Crystal  Symmetry  System  Theory  Result
B2GeO5  Pnma  -  ML-r2SCAN meta-GGA  vibrational free energy F_vib at T = 50 K 112.9 meV atom⁻¹
CsInGeAs  R-3m  -  ML-r2SCAN+rVV10  V/N 31.8 Å^3/atom
Bi2ZnFeO6  R3, no. 146  -  ML-r2SCAN+U  vibrational free energy F_vib at T = 600 K -90 meV atom⁻¹
ThTaN3  R3c  -  ML-r2SCAN meta-GGA  theoretical density 11.4 g/cm^3
Sr21Nd6CuO27  P1, no. 1  -  ML-r2SCAN meta-GGA  elastic constant C11 164 GPa
As2Pd6P3  P-62m  -  ML-r2SCAN meta-GGA  CIELAB lightness L* 79.8
Mg2PtBi  P4/mmm, no. 123  -  ML-r2SCAN meta-GGA  imaginary part of the dielectric function at 633 nm 11.0
CaNi3O4  Ama2  -  ML-PBEsol+U  abs(dh) 0.18 pC/N
Mg2Os3O8  C2/m  at 300 K  ML-r2SCAN meta-GGA  κL,c 16.0 W/m·K
RbAg3S2  C2/m, no. 12  -  ML-DD-r2SCANH with spin-orbit coupling  Eg^dir − Eg (DD-r2SCANH) 0.017 eV
Ba5As2O2  P4/mmm  -  ML-r2SCAN+U  predicted volume deformation potential of the minimum direct band gap 0.89 eV
Gd4Hf3O12  P-1, no. 2  -  ML-r2SCAN meta-GGA  vibrational free energy F_vib at T = 100 K 57.9 meV atom⁻¹